ML-r²SCAN predicts that the (001) surface of RbAsO2F2 (Pnma) has a surface energy per unit area of 0.14 J m⁻².
ML-HSE06 with spin–orbit coupling predicts that Si0.875Sn0.125/Al0.125Ga0.875As on Si0.875Ge0.125(001) (remark: this method failed a lab check) has a valence band offset ΔE_v (positive if lower in Al0.125Ga0.875As) of 0.09 eV.
ML-HSE06 with spin–orbit coupling predicts that a GaP/Ga0.875In0.125P heterostructure (substrate: GaAs(110)) (remark: this method failed a lab check) has a conduction band offset ΔE_c (positive if lower in GaP) of 0.07 eV.
ML-r2SCAN+rVV10 gives amorphous Sn43Al38W19 oxide (remark: a learned potential made the glass) a volumetric mass density of 5.64 g/cm3.
ML-r²SCAN gives the (010) surface plane of K2Pd(SN4)2·2H2O (P21/c) (from the bulk band edges) an ionization energy of 5.17 eV.
ML-r²SCAN gives a neutral missing calcium atom in Ba2Ca2Ni3 (I213) (Ca-rich conditions) a formation enthalpy of 1.21 eV.
ML-r2SCAN+rVV10 predicts that ZnS(110) (F-43m)/Cu3AsS4(010) (Pmn21) (remark: this method failed a lab check) has a work of separation per unit area of 0.58 J m⁻².
ML-r²SCAN predicts that boron in palladium at 550 K has a ΔG_seg at grain boundaries of -0.35 eV.
ML-r2SCAN+U predicts that NiPNO5 (Pmn21) has an E_form of -1.44 eV atom⁻¹.
an ML model of the study of adsorption in HSE06+D4 (starting from r2SCAN's structures) predicts that the (201) surface plane of Hf2N (P42/mnm) has a HSE06-D4 adsorption energy of CO of -3.62 eV.
ML-r2SCAN+rVV10 gives the (001) surface plane of Tl2MgSnSe4 (C2/c) an ionization energy of 5.16 eV.
ML-r²SCAN predicts that Rb4Fe16GeTe19 (C2) has a predicted band gap of 0.38 eV.
ML-r²SCAN gives Hf3W3N5 (Cm) an E_form of -1.16 eV atom⁻¹.
ML-r2SCAN+rVV10 predicts that Pb(001) on S-ended Ti2SC(0001) (211 MAX structure) (remark: this method failed a lab check) has an interface separation energy of 0.99 J m⁻².
ML-r²SCAN predicts that Sc3TiO6 (R3) (remark: without LO-TO splitting) has a top zone-centre optical mode of 646 cm^-1.
ML-HSE gives K4AgCl6 (P4/mnc) a predicted band gap of 1.17 eV.
ML-r²SCAN predicts that Ca2HfS4 (Cmmm) has an electron band mass of 0.57 m₀.
ML-r2SCAN+rVV10 predicts that BaSr2As4 (C2) has an isotope-pure κ_ph at T = 300 K, averaged over directions (BTE, r2SCAN) of 1.54 W/m·K.
ML-r2SCAN+rVV10 predicts that the Be(0001)/Al-terminated AlB2(10−14) interface (remark: this method failed a lab check) has an interface separation energy of 2.42 J m⁻².
ML-r²SCAN gives Be9Al3In8Rh4 (P4/mmm) a bulk modulus B of 101 GPa.
ML-HSE predicts that Na2CaI4 (Cmmm) has a predicted band gap of 4.79 eV.
ML-r2SCAN+rVV10 gives amorphous Ga55La29Zr16 oxynitride with 46% N (remark: a learned potential made the glass) a formation energy of -1.99 eV atom⁻¹.
ML-r2SCAN+rVV10 with HSE06 band edges gives the Cu3Au(111)/Mg2SiO4(100) interface a Schottky barrier height for electrons of 3.68 eV.
ML-r2SCAN+rVV10 gives CaSiAs3 (P1) a bulk modulus B of 46.0 GPa.
ML-r2SCAN with HSE06's shift predicts that amorphous Se60As26S14 (remark: a learned potential made the glass; this method failed a lab check) has a predicted Tauc bandgap E_g of 1.61 eV.
ML-r²SCAN gives a dilute Zn solute in Cr (Im-3m) an enthalpy of dissolution of the solute from its elemental form of 0.48 eV.
ML-r²SCAN predicts that Hf2ZnFe3Ge3 (C2) has a predicted band gap of 0.00 eV.
ML-r2SCAN+rVV10 with HSE06 band edges predicts that the Y2C(0001) (R-3m)/BaF2(110) (Fm-3m) interface (remark: this method failed a lab check) has a Schottky barrier height for electrons of 1.13 eV.
ML-r2SCAN+U predicts that ZrTi2O3 (P-62m) has a bulk modulus B of 209 GPa.
ML-r2SCAN with HSE06 band edges gives an interstitial hydrogen atom in AuGeAs (C2) (remark: further charges may be stable) a charge-state transition level (+/0) referenced to the VBM of 0.41 eV.
ML-r2SCAN on a learned potential's paths gives diffusion of interstitial barium in paraelectric BaAl2O4 (ion charge: 2, path: the easiest) a diffusion barrier of 1.08 eV.
ML-r²SCAN gives the (010) surface plane of SrPt2InSn (P21/m) an E_vac − E_F of 3.80 eV.